crystal & symmetry & system & functional & remark & result \\
\hline
CdZnTe2(100) (P-4m2) [zincblende (110)] on top of InGaP2(100) (P-4m2) [zincblende (110)] & - & - & ML-r²SCAN+rVV10 with HSE06 band edges & - & VBO (CdZnTe2 relative to InGaP2) 0.10 eV \\
LaMg4Ni2 (211) surface & P42/mnm & - & ML-r2SCAN & - & specific surface energy 0.98 J/m² \\
Co(0001) (P63/mmc) on a ZnSnF6(01-12) (R-3) substrate & - & - & ML-r²SCAN+rVV10 with HSE06 band edges & this method failed a lab check & Schottky barrier Φn 0.58 eV \\
Dy4In4O11 & P1 & - & ML-r2SCAN & - & rigidity modulus 61 GPa \\
Ba3Sc8ZnIn20 & P-1 & - & ML-r2SCAN & - & heat of formation -0.46 eV/atom \\
Ag2GaAlTe4 & I-4 & substitutional silicon impurity at the gallium site (SiGa), at the defect's most favorable μ limit & ML-r²SCAN+rVV10 with HSE06 band edges & further charges may be stable & formation energy for EF in the middle of the band gap 0.75 eV \\
Cu2Mg3S4 & R-3m & - & ML-r2SCAN & - & static k value 15.2 \\
Ga0.8125In0.1875As/Al0.625In0.375As interface grown on InP(110) & - & - & ML-HSE06+SOC & this method failed a lab check & VBO (In0.1875Ga0.8125As relative to In0.375Al0.625As) 0.37 eV \\
Zr6IrZn2 & I4/mcm & neutral zinc vacancy defect (VZn), at the Zn-rich extreme & ML-r2SCAN & - & E_f 1.93 eV \\
film of In(101) (I4/mmm) on Sr4As2O(110) (I4/mmm) & - & - & ML-r²SCAN+rVV10 & this method failed a lab check & work of interfacial separation 0.86 J/m² \\
CuMn4Se8 & F-43m & - & ML-r2SCAN & - & rigidity modulus 21.5 GPa \\
ZnGe (201) surface & P213 & - & ML-r2SCAN & - & work function 4.42 eV \\